Predictions of a model fitted to DFT for materials that may not exist (not simulated directly).

Fe2Ir3Pd4 (C2/m) / ML-DFT (r2SCAN) / sound velocity vT (shear mode): 2.5 km/s
Ba3In2P4 (C2/c), substitutional erbium impurity at the indium site, in the growth that favours it most / ML-r2SCAN+rVV10 with HSE06 band edges (remark: further charges may be stable) / defect formation energy ΔHD,q (q = +2, EF = EV): 1.3 eV
Ga2Mg2Se3Te2 (P-4) / ML-r2SCAN+rVV10 shifted to the HSE06 gap / long-wavelength birefringence: 0.03
I41/amd Sn(110) on I4/mmm Ca4As2O(001) / ML-r2SCAN+rVV10 / interface dipole potential: 1.7 eV